Machine-learning estimates, not calculations

estimated HSE run on 2H-AlN, pair made of a Li-on-Al substitution and the N self-interstitial finished: binding energy (positive if they attract) (Li_Al(0) + N_i(+1) → Li_Al–N_i(+1)) = 2.88 eV
estimated HSE run on zinc-blende ZnS (space group F-43m), Si on Zn's site next to interstitial K finished: binding energy (positive if they attract) (Si_Zn(+2) + K_i(+1) → Si_Zn–K_i(+3)) = -0.74 eV